Surrogate-model predictions

Crystal & Functional & Remark & Interfacial work of separation [J m⁻²] \\
\hline
cubic LaMg(100)/hexagonal YCuO$_2$(11$\bar{2}$2) interface & surrogate r2SCAN+rVV10 & this method failed a lab check: work of separation & 1.9 \\
cubic Mo(111)/orthorhombic Ag$_2$BaSnS$_4$(010) interface & surrogate r2SCAN+rVV10 & this method failed a lab check: work of separation & 2.39 \\
cubic Cr$_3$Si(110)/cubic Au(110) interface & surrogate r2SCAN+rVV10 & - & 3.82 \\
cubic SrHg(110)/trigonal Nd$_2$O$_2$S(0001) interface & surrogate r2SCAN+rVV10 & this method failed a lab check: work of separation & 0.79 \\
cubic NiSi$_2$(111)/orthorhombic YCuS$_2$(001) interface & surrogate r2SCAN+rVV10 & this method failed a lab check: work of separation & 0.73 \\
hexagonal YCo$_5$(10$\bar{1}$0)/orthorhombic TiGe$_2$(111) interface & surrogate r2SCAN+rVV10 & - & 3.29 \\
Pna21 ZnGeN2(100) on P21/m V2O5(001) & surrogate r2SCAN+rVV10 & - & 0.7 \\
tetragonal Mn$_3$Ga(001)/tetragonal NbPd$_3$(001) interface & surrogate r2SCAN+rVV10 & - & 4.74 \\
tetragonal In(110)/cubic PrHg(111) interface & surrogate r2SCAN+rVV10 & - & 1.85 \\
orthorhombic FeAl$_6$(111)/tetragonal W$_5$Si$_3$(110) interface & surrogate r2SCAN+rVV10 & - & 3.58 \\
cubic YZn(110)/cubic ZrN(100) interface & surrogate r2SCAN+rVV10 & - & 1.99 \\
P63/mmc V2GaC(0001) on R-3m B6P(0001) & surrogate r2SCAN+rVV10 & this method failed a lab check: work of separation & 5.4 \\